| formula | symmetry | system | functional | vacuum work function [eV] |
|---|---|---|---|---|
| Y₂FeCoSi₂(112) | P4̄m2 | - | ML-r2SCAN | 3.71 |
| Tm2PbTe | R-3m | (10-11) surface | ML-r²SCAN+rVV10 | 3.80 |
| HfIrTe4 | Pmn21 | (120) surface | ML-r2SCAN | 5.01 |
| Zr10Sn3Sb3 | P-62m | (10-10) surface | ML-r2SCAN | 4.24 |